Q: What does an ML model of a dielectric-dependent hybrid+SOC give for the β-Ga0.75Al1.25O3/β-Ga0.5Al1.5O3 interface, coherently strained to (010)-oriented β-AlGaO3 (remark: this method failed a lab check)?
A: The E_v(β-Al1.25Ga0.75O3) - E_v(β-Al1.5Ga0.5O3) is 0.07 eV.

Task: estimate the ML-r2SCAN+rVV10 result for MgTe (10-10) [P63mc] covered by PrMg2 (111) [Fd-3m] (remark: this method failed a lab check).
Answer: work of interfacial separation 1.09 J m⁻²